Machine-learning estimates, not calculations

## P6<sub>3</sub>/mcm Ti<sub>5</sub>Si<sub>3</sub>(0001) deposited on Pm-3m TbMg(100)
ML-r2SCAN+rVV10 results
work of separation W<sub>sep</sub>: 2.71 J/m2

## Fm-3m Au(110) on Fd-3m Mg2GeO4(111)
ML-r2SCAN+rVV10 results
remark: this method failed a lab check: work of separation
work of separation W<sub>sep</sub>: 1.49 J/m2

## I4/mcm Ta<sub>2</sub>Si(101) deposited on R-3c GaF<sub>3</sub>(01-12)
ML-r2SCAN+rVV10 results
remark: this method failed a lab check: work of separation
work of separation W<sub>sep</sub>: 1.33 J/m2

## Pm-3m NiAl(110) deposited on Pm-3m CoAl(100)
ML-r2SCAN+rVV10 results
work of separation W<sub>sep</sub>: 4.8 J/m2

## P4/mbm Nb<sub>3</sub>Si<sub>2</sub>(110) deposited on P-31c Ti<sub>3</sub>O(10-10)
ML-r2SCAN+rVV10 results
work of separation W<sub>sep</sub>: 4.04 J/m2

## Pm-3n V3Sb(110) on Pbcn W2C(010)
ML-r2SCAN+rVV10 results
work of separation W<sub>sep</sub>: 6.32 J/m2

## Fm-3m Co<sub>2</sub>FeAl(110) deposited on P4<sub>2</sub>/mnm CrO<sub>2</sub>(110)
ML-r2SCAN+rVV10 results
work of separation W<sub>sep</sub>: 2.06 J/m2

## I-42d CuGaS<sub>2</sub>(110) deposited on R-3m Bi<sub>2</sub>Te<sub>3</sub>(0001)
ML-r2SCAN+rVV10 results
work of separation W<sub>sep</sub>: 0.28 J/m2

## P6<sub>3</sub>/mmc Ti<sub>2</sub>GaN(0001) deposited on P6<sub>3</sub>/mmc Co(0001)
ML-r2SCAN+rVV10 results
work of separation W<sub>sep</sub>: 5.34 J/m2

## Pm-3m NdHg(110) on Pnma NiGe(101)
ML-r2SCAN+rVV10 results
work of separation W<sub>sep</sub>: 2.49 J/m2

## R-3 ZnSnF6(01-12) on Fd-3m C(110)
ML-r2SCAN+rVV10 results
work of separation W<sub>sep</sub>: 0.5 J/m2

## Fd-3m ScNi<sub>2</sub>(100) deposited on P6<sub>3</sub>/m Nb<sub>3</sub>Se<sub>4</sub>(10-10)
ML-r2SCAN+rVV10 results
work of separation W<sub>sep</sub>: 2.24 J/m2